According to an ML model of a dielectric-dependent hybrid + SOC, LaAlO3/CaZrO3 on KTaO3(001) (remark: this method failed a lab check) has a VBO (LaAlO3 − CaZrO3) of 0.54 eV. At the ML-DFT-r2SCAN level, Si in dilute solid solution in hexagonal silver (Ag) in P63/mmc, no. 194 shows an enthalpy of dissolution of the solute from its elemental form of 0.79 eV. According to ML-DFT-r2SCAN, the (011) surface of Sc3Zn3CdCuO8 in P-1 (from the bulk band edges) has a VBM depth below vacuum of 4.66 eV. According to ML-r²SCAN+rVV10, orthorhombic Ni6Bi3Pt3S2O in Pnma, no. 62 has a predicted Eg of 0.00 eV. According to ML-r²SCAN+rVV10, rhombohedral Sn10Pb3Se24SO in R-3, no. 148 has a K0 of 30.8 GPa. At the ML-r²SCAN+rVV10 level, a film of Al(111) on SrMoO4(001) (scheelite structure) (remark: this method failed a lab check) shows a W_sep of 0.73 J m-2. At the ML-DFT-r2SCAN level, neutral Vac_Pd in monoclinic Ca3PdAg3 in C2/m, no. 12 (Pd-rich growth conditions) shows a formation energy E_f of 1.40 eV. At the ML model of a dielectric-dependent hybrid + SOC level, β-Al1.5Ga0.5O3/β-Al0.75Ga1.25O3 on β-Al1.25Ga0.75O3(010) (remark: this method failed a lab check) shows a VBO (β-Al1.5Ga0.5O3 − β-Al0.75Ga1.25O3) of -0.16 eV. At the ML-DFT-r2SCAN level, orthorhombic silver thioarsenate (Ag3AsS4) in Pmn21, no. 31 shows a static relative permittivity of 10.4. According to ML-r²SCAN+rVV10, K2Li2Ge4TeS10 in P-4 has a heat of formation of -0.79 eV/atom. According to ML-r²SCAN+U, a pair of Mg_Ni and Ni_Mg antisite defects in cubic Mg6NiO8 in Fm-3m, no. 225 (charge: 0) has a formation energy of a close antisite pair of 2.78 eV. According to ML-r²SCAN+rVV10 with HSE06 band edges, As_Se in tetragonal Zn2TeSe in I-42d, no. 122 (in the growth regime where the defect forms most readily) (remark: further charges may be stable) has a defect formation energy at mid-gap of 0.08 eV. According to ML-DFT-r2SCAN, monoclinic La2TiGe2 in C2/m, no. 12 has a heat of formation of -0.78 eV/atom. At the ML-DFT-r2SCAN level, tetragonal Mg2OGe in I-4m2, no. 119 shows an intraband plasma frequency of 5.71 eV. According to ML-DFT-r2SCAN, triclinic RbNaSO4 in P-1, no. 2 (remark: without LO-TO splitting) has a top zone-centre optical mode of 1166 1/cm. According to ML-DFT-r2SCAN, tetragonal La2Ni9Te4Ir3 in P4mm, no. 99 has a K0 of 105 GPa. At the ML-r²SCAN with hybrid band edges level, a-Nb0.7Sm0.3Se2.2 on a 1L-MoS2 substrate (remark: a learned potential made the glass; this method failed a lab check; 4f levels left out) shows a conduction band offset (Nb0.7Sm0.3Se2.2 relative to MoS2) of 0.95 eV. According to ML-HSE06 + SOC, In0.5Al0.5As/In0.8125Al0.1875As on Al0.4375Ga0.5625As(001) (remark: this method failed a lab check) has a CBO (In0.8125Al0.1875As − In0.5Al0.5As) of -0.45 eV. At the ML-r²SCAN+rVV10 level, rhombohedral Ca2LaPaS6 in R3, no. 146 shows a heat of formation of -2.21 eV/atom. According to ML-DFT-r2SCAN, orthorhombic Sr2Nb2InAg3 in Pmn21, no. 31 has a K0 of 58 GPa. According to ML-DFT-r2SCAN, SrCaLaGa in Pmc21 has a shear elastic modulus of 15.0 GPa. According to an ML model of a dielectric-dependent hybrid + SOC, the LaLuO3/BaSnO3 heterojunction, pseudomorphic on PrScO3(001) (remark: this method failed a lab check) has a CBO (BaSnO3 − LaLuO3) of -4.04 eV. At the ML-DFT-r2SCAN level, the (110) face of tetragonal Rb2ZnSnSe4 in I-42m, no. 121 shows a VBM depth below vacuum of 3.42 eV. According to ML-HSE06 + SOC, the Al0.0625Ga0.9375As0.5625Sb0.4375/InAlAs (12.5% In) heterojunction, pseudomorphic on Al0.4375Ga0.5625As(001) (remark: this method failed a lab check) has a CBO (In0.125Al0.875As − Al0.0625Ga0.9375As0.5625Sb0.4375) of -0.06 eV.